Throughout this document, values are a machine-learned model's estimates of what the named functional would produce, not calculations or measurements. Some random noise has been added.

Note on the complex formed by the manganese interstitial and the calcium vacancy in cubic CaF₂: binding energy of the complex (positive if bound) for neutral pair from neutral constituents with surrogate HSE06 is 9.97 eV.
The predicted binding energy E_b (isolated defects minus complex) for neutral pair from neutral constituents for Sb on O's site next to interstitial Na in Cu2O (Pn-3m), using surrogate HSE06, is about 1.36 eV.
The table lists the surrogate HSE06 binding energy (positive if they attract) (between neutral defects) for the Co–Zr complex (Co_W–Zr_W) in 2H-WS2 as about 1.0 eV.
For reference, the surrogate r2SCAN relaxed film-substrate work of separation for the magnesium(0001)/yttrium oxyfluoride (0001) interface after the addition of Mg at a dose of 5.8e14 cm^-2 (remark: not checked against measurements) is about 0.6 J/m^2.
The surrogate r2SCAN result for the interface segregation energy of interstitial Mo in the interfacial region of VPt (relaxed from COD 1538690)/SiGe(110) (remark: an idealized interface) is -2.0 eV.
For a vacancy whose nearest neighbours include three C and one Ge in diamond cubic silicon, surrogate HSE06 gives the overall cluster binding energy (all species neutral, positive when more stable than the fully separated parts) as 1.8 eV.
Entry for the calcium(111)/titanium nitride (110) junction incorporating 13.9 atoms/nm² of Mg (remark: this method has passed no lab check, and failed one on pairs that react): surrogate r2SCAN+rVV10 film-substrate work of separation (including relaxation, with the impurity remaining on the surface where it is more stable) = about 1.6 J/m^2.
Estimated binding energy E$_{b}$ (neutral defects, isolated defects minus complex) for Ca on Ge's site next to Zr on Ge's site in diamond-cubic Ge (Fd-3m) (surrogate HSE06): 2.6 eV.
The predicted solute segregation energy (energy with the dopant at its preferred interface site less that with it in the semiconductor) for a substitutional P atom at the calcium monosilicide/germanium(001) interface (remark: an idealized interface), using surrogate r2SCAN, is -1.37 eV.
With exchange and correlation described by surrogate r2SCAN, the relaxed work of separation (impurity left on the energetically preferred surface) for bismuth(0001) on bismuth oxychloride (001) with 1.29 ML of Cl trapped beneath the film (remark: not checked against measurements) is 0.01 J/m^2.
The table lists the surrogate HSE06 E_bind (neutral pair from neutral constituents, > 0 is attractive) for Cu on Si's site next to interstitial vanadium in diamond cubic Si (Fd-3m) as about 2.3 eV.
Turning to a silicon vacancy complexed with a lithium-on-germanium substitution (VSi–LiGe) in zinc blende Si₀.₅Ge₀.₅ (F4̄3m, ordered arrangement of the alloy atoms), the surrogate HSE06 association energy for neutral pair from neutral constituents (energy cost of separating the pair) amounts to 2.12 eV.
We consider a substitutional C atom in the interfacial region of NbIr/silicon(001) (remark: an idealized interface), for which the surrogate r2SCAN best-site segregation energy (interface minus semiconductor interior) is about -1.3 eV.
The surrogate HSE06 data give the binding energy (positive if they attract) (between neutral defects) for a vacancy of N next to P on N's site in wurtzite AlN (P63mc) as 0.97 eV.
Turning to the iridium(111)/Sr-terminated strontium hafnate (010) interface after the addition of 2.0 Cl atoms per square nanometre (remark: not checked against measurements), the surrogate r2SCAN relaxed separation work amounts to 0.38 J/m^2.
Note on a Ge substitutional on Zn adjacent to an O substitutional on Se in cubic zinc monoselenide: binding energy (positive if they attract) (between neutral defects) with surrogate HSE06 is 1.51 eV.
